Estimates for ideal, clean interfaces

Fd-3m HfMo2(111) on P-3m1 TiS2(0001) was studied in ML-predicted r2SCAN+rVV10 (remark: this method failed a lab check: work of separation), where its work per unit area to separate the interface into two free surfaces equals 3 J m⁻².
Within ML-predicted r2SCAN+rVV10, Sr2In2O5(100) [Ima2] covered by MgSe(100) [Fm-3m] is found to have a work per unit area to separate the interface into two free surfaces of 1.2 J m⁻².
AlInP2(100) [P-4m2] [zincblende (110)] covered by LaPt2(111) [Fd-3m] was studied in ML-predicted r2SCAN+rVV10 (remark: this method failed a lab check: work of separation), where its work per unit area to separate the interface into two free surfaces equals 1.9 J m⁻².
CuAu(101) on SiO2(111) (α-cristobalite structure) was studied in ML-predicted r2SCAN+rVV10 (remark: this method failed a lab check: a work of adhesion's change between two substrates), where its reversible work per unit area to separate the interface into two free surfaces equals 0.5 J m⁻².
Within ML-predicted r2SCAN+rVV10, Co(111) [Fm-3m] covered by YB12(111) [Fm-3m] is found to have a work per unit area to separate the interface into two free surfaces of 5.5 J m⁻².
Within ML-predicted r2SCAN+rVV10, GaN(110) [F-43m] covered by BaSiO3(001) [P2_12_12_1] is found to have a work per unit area to separate the interface into two free surfaces of 1.3 J m⁻².
Within ML-predicted r2SCAN+rVV10, Pnma SnSe(100) on P-62m CaAgAs(10-10) is found to have a work per unit area to separate the interface into two free surfaces of 0.9 J m⁻².
MnF2(100) [P4_2/mnm] covered by Nb2Se(100) [C2/m] was studied in ML-predicted r2SCAN+rVV10 (remark: this method failed a lab check: work of separation), where its work per unit area to separate the interface into two free surfaces equals 1.1 J m⁻².
Cu(001) on PtSi(011) (MnP structure) was studied in ML-predicted r2SCAN+rVV10 (remark: this method has passed no lab check, and failed one on pairs that react), where its reversible work per unit area to separate the interface into two free surfaces equals 2.9 J m⁻².
CaHBr(001) [P4/nmm] covered by ZnSe(100) [F-43m] was studied in ML-predicted r2SCAN+rVV10, where its work per unit area to separate the interface into two free surfaces equals 0.3 J m⁻².
P63/mmc SrAgP(10-12) on P63mc BeO(10-10) was studied in ML-predicted r2SCAN+rVV10, where its work per unit area to separate the interface into two free surfaces equals 1 J m⁻².
Within ML-predicted r2SCAN+rVV10, SrO(100) [Fm-3m] covered by As2Se3(010) [P2_1/c] is found to have a work per unit area to separate the interface into two free surfaces of 0.4 J m⁻².
Within ML-predicted r2SCAN+rVV10, YGe3(010) [Cmcm] covered by WB2(0001) [P6_3/mmc] is found to have a work per unit area to separate the interface into two free surfaces of 4.2 J m⁻².
Within ML-predicted r2SCAN+rVV10, Al(111) on NbSi2(11−21) (C40 structure) (remark: this method has passed no lab check, and failed one on pairs that react) is found to have a reversible work per unit area to separate the interface into two free surfaces of 2.7 J m⁻².
Pm-3m VTc(100) on R-3m NaRhO2(10-14) was studied in ML-predicted r2SCAN+rVV10 (remark: this method failed a lab check: work of separation), where its work per unit area to separate the interface into two free surfaces equals 4.8 J m⁻².
Sr3P4(100) [Fdd2] covered by Nb3B2(100) [P4/mbm] was studied in ML-predicted r2SCAN+rVV10 (remark: this method failed a lab check: work of separation), where its work per unit area to separate the interface into two free surfaces equals 2.7 J m⁻².
Within ML-predicted r2SCAN+rVV10, C2/m Ni3Sn4(100) on P41212 MgAs4(101) (remark: this method failed a lab check: work of separation) is found to have a work per unit area to separate the interface into two free surfaces of 1.4 J m⁻².
GaAs(110) [F-43m] covered by LaAsTe(001) [Pnma] was studied in ML-predicted r2SCAN+rVV10, where its work per unit area to separate the interface into two free surfaces equals 0.5 J m⁻².
Within ML-predicted r2SCAN+rVV10, HoN(100) [Fm-3m] covered by WSe2(0001) [P6_3/mmc] is found to have a work per unit area to separate the interface into two free surfaces of 0.5 J m⁻².
Within ML-predicted r2SCAN+rVV10, NaCl(100) [Fm-3m] covered by MoSi2(001) [I4/mmm] (remark: this method failed a lab check: work of separation) is found to have a work per unit area to separate the interface into two free surfaces of 0.4 J m⁻².
InAs(110) [F-43m] covered by UO3(110) [Pm-3m] was studied in ML-predicted r2SCAN+rVV10, where its work per unit area to separate the interface into two free surfaces equals 0.9 J m⁻².
CaIn2P2(0001) [P6_3/mmc] covered by BaS3(001) [P-42_1m] was studied in ML-predicted r2SCAN+rVV10, where its work per unit area to separate the interface into two free surfaces equals 1.1 J m⁻².
Within ML-predicted r2SCAN+rVV10, I41/amd ZrSiO4(110) on I41/amd TbPO4(110) is found to have a work per unit area to separate the interface into two free surfaces of 1.4 J m⁻².
CdAs2(110) [I4_122] covered by PrMg(111) [Pm-3m] was studied in ML-predicted r2SCAN+rVV10 (remark: this method failed a lab check: work of separation), where its work per unit area to separate the interface into two free surfaces equals 2.1 J m⁻².